* Ta2AlC contact to Si(100): ML-r2SCAN meta-GGA interfacial energy σ 0.8 J/m²
* Zr5Si3 contact to O-terminated diamond(111): ML-r2SCAN meta-GGA interfacial energy σ -5.5 J/m²